Surrogate-model predictions

## ZnTe (111)B (F-43m) deposited on Se (10-10) (P3121)
surrogate r2SCAN+rVV10 results
work of separation W_sep: 0.3 J/m²

## Ag (001)/KTaO3 (110) (cubic perovskite type)
surrogate r2SCAN+rVV10 results
remark: this method failed a lab check: a work of adhesion's change between two substrates
work of separation W_sep: 0.7 J/m²